| crystal | symmetry | theory | mean sound speed [km/s] |
|---|---|---|---|
| CuZnO5P | Pnnm | ML-r²SCAN | 3.32 |
| Rh2Bi2Ba2OF2 | I4/mmm | ML-r²SCAN | 2.19 |
| CaZr4P6O24 | R-3 | ML-r²SCAN | 4.24 |
| GaAg3Ca4 | P4/mmm | ML-r²SCAN | 2.32 |
| Sr3Li2In3Ge2O12 | P21/c | ML-r²SCAN | 3.41 |
| CuZr2Ge4 | Cmcm | ML-r²SCAN | 3.67 |
| Zn2La3Ca | Pmc2_1 | ML-r²SCAN | 1.97 |
| ScZr2Au | P4mm | ML-r²SCAN | 2.55 |
| SnGePd4Au2 | I41/a | ML-r²SCAN | 1.71 |
| Pt2Rh | P-3m1 | ML-r²SCAN | 2.61 |
| Hf2CoPd | C2/m | ML-r²SCAN | 2.17 |
| Cr3Pt2Hf2Si | Cm | ML-r²SCAN | 2.83 |
| In2Sr2GeS7 | P2_1 | ML-r²SCAN | 2.48 |
| CrPdGdO6 | P-1 | ML-r²SCAN | 3.19 |
| Sr4TaCuNb2 | Amm2 | ML-r²SCAN | 1.96 |
| Ni2TaZr3 | Fmm2 | ML-r²SCAN | 2.06 |